Neural-network predictions for materials that may not exist (not simulated directly).

non-crystalline Nb38Ge15As47; ML-r2SCAN (remark: a learned potential made the glass); static dielectric constant: 18.8